Properties predicted by machine learning for known or invented materials.

Compound & Symmetry & System & Functional & Surface formation energy [J/m²] \\
\hline
lanthanum chromium manganese silicide (LaCrMnSi2) & No. 129 & (110) facet & ML-DFT-PBEsol & 1.7 \\
YBe2In3Co2C (001) surface & No. 3 & - & ML-DFT-r2SCAN & 1.1 \\
Pd2Te3S & P63/mmc & (10-16) surface & ML-r²SCAN+rVV10 & 0.5 \\
BaSc3Mn4Zn4 & P42/nmc & (101) surface & ML-DFT-r2SCAN & 1.2 \\
lanthanum zinc arsenide (LaZn3As3) & No. 148 & (0001) facet & ML-DFT-r2SCAN & 0.4 \\
TlSrBiTeO6 (111) surface & No. 216 & - & ML-r²SCAN+rVV10 & 0.9 \\
V3Se4 & P63/m & (0001) surface & ML-DFT-r2SCAN & 0.6 \\
lanthanum thorium germanide (La5Th3Ge6) & No. 146 & (11-20) facet & ML-DFT-r2SCAN & 1.1 \\
Fe2O3 (diiron trioxide) & No. 167 & (01-12) facet & ML-r²SCAN+U & 1.3 \\
cesium rhodium sulfide (CsRhS2) & No. 194 & (10-10) facet & ML-r²SCAN+rVV10 & 0.6 \\
magnesium gallium germanide (Mg2GaGe3) & No. 194 & (10-11) facet & ML-DFT-r2SCAN & 0.7 \\
lanthanum indium oxide (La3InO6) & No. 36 & (310) facet & ML-DFT-r2SCAN & 0.9 \\